Surrogate-model predictions for known or invented materials (not simulated directly).

formula & symmetry & theory & avg. Im ε$_{inter}$ for λ from 800 to 2500 nm \\
\hline
Zn$_{2}$IrLa & F$\bar{4}$3m, No. 216 & ML-r²SCAN & 31.2 \\